These calculated values have been blurred a little, so none is exact

1. monoclinic HfO2, S-on-O substitution paired with Si substituting for Hf at nearest-neighbour distance: approximate HSE06 (remark: the host may rearrange around S_O–Si_Hf(+8); S_O–Si_Hf(+8) may not be converged; S_O(+8) may not be converged; a level of S_O–Si_Hf may be missing) energy released by the reaction S_O(+8) + Si_Hf(0) → S_O–Si_Hf(+8) 3.05 eV
2. alpha-Al2O3 [R-3c], C in place of one Al atom next to a Zn atom occupying an Al site: approximate HSE06 fixed-charge binding energy for C_Al(-1) + Zn_Al(-1) → C_Al–Zn_Al(-2) -0.13 eV